Estimated by a model fitted to DFT

Crystal & Space group & System & Functional & Remark & Result \\
\hline
cubic calcium difluoride & - & molybdenum–potassium defect pair (Mo_Ca–K_i) & ML-HSE06 & shallow levels aren't counted & trap level E_t − E_v (+1/0) 7.55 eV \\
zinc-blende GeSi & - & antimony–potassium defect pair (Sb_Si–K_i), ordered alloy & ML-HSE06 & shallow levels aren't counted & trap level E_t − E_v (+2/0) 0.94 eV \\
CuAu-I ordered As2GaIn & P-4m2, #115 & calcium–sodium defect pair (Ca_In–Na_Ga), ordered alloy & ML-predicted HSE06 & shallow levels aren't counted & trap level E_t − E_v (−1/−2) 0.42 eV \\
indium gallium zinc oxide & P2/m, #10 & sodium–vacancy defect pair (Na_Ga–V_Zn), ordered alloy & ML-estimated HSE06 & shallow levels aren't counted & trap level E_t − E_v (−1/−3) 2.08 eV \\
gallium mononitride & - & carbon–yttrium defect pair (C_N–Y_Ga) & ML-predicted HSE06 & shallow levels aren't counted & trap level E_t − E_v (0/−1) 1.4 eV \\
elemental silicon & - & copper–nitrogen defect pair (Cu_Si–N_i) & ML-predicted HSE06 & shallow levels aren't counted & trap level E_t − E_v (+1/0) 0.1 eV \\
A-lanthanum sesquioxide & - & sodium–silicon defect pair (Na_La–Si_O) & ML-HSE06 & shallow levels aren't counted & trap level E_t − E_v (−2/−3) 3.85 eV \\
anatase titanium(IV) oxide & - & aluminum–tungsten defect pair (Al_Ti–W_Ti) & estimated HSE06 & shallow levels aren't counted & trap level E_t − E_v (+2/+1) 0.57 eV \\
red copper oxide & Pn-3m, #224 & beryllium–germanium defect pair (Be_Cu–Ge_Cu) & surrogate HSE06 & shallow levels aren't counted & trap level E_t − E_v (+2/+1) 0.97 eV \\
hafnium zirconate & Pc, #7 & arsenic–carbon defect pair (As_Zr–C_Hf), ordered alloy & surrogate HSE06 & shallow levels aren't counted & trap level E_t − E_v (+4/+3) 0.39 eV \\
alpha-aluminum(III) oxide & R-3c, #167 & magnesium–chlorine defect pair (Mg_Al–Cl_i) & ML-estimated HSE06 & shallow levels aren't counted & trap level E_t − E_v (0/−1) 3.71 eV \\
monoclinic HfO2 & P21/c & La on Hf's site next to a vacancy of Hf & surrogate HSE06 & shallow levels aren't counted & trap level E_t − E_v (−3/−5) 2.56 eV \\